Surrogate-model predictions

The (Mo_{Ga} + Ti_{Ga}) complex in β-Ga₂O₃ (space group C2/m) was studied in ML-hybrid DFT (HSE06) (remark: shallow levels aren't counted), where its transition level above valence band (+2/+1) equals 2.76 eV.
Within ML-predicted hybrid DFT (HSE06), the (Ga_{O} + Sn_{Zn}) complex in ZnO (remark: shallow levels aren't counted) is found to have a transition level above valence band (+5/+3) of 0.21 eV.